Estimated by a model fitted to DFT

According to ML-predicted r²SCAN+rVV10, I-4 ZnGa2Se4(100) on Fd-3m MgAl2O4(100) has a work per unit area to separate the interface into two free surfaces of 1 J/m².
According to ML-predicted r²SCAN+rVV10, tetragonal Sn(110)/cubic MgAu(111) has a work per unit area to separate the interface into two free surfaces of 1.6 J/m².
At the ML-predicted r²SCAN+rVV10 level, cubic Ca(110)/hexagonal Mg(10-11) shows a work per unit area to separate the interface into two free surfaces of 1.1 J/m².
At the ML-predicted r²SCAN+rVV10 level, tetragonal Ta3B2(100)/cubic Ni(100) shows a work per unit area to separate the interface into two free surfaces of 4.8 J/m².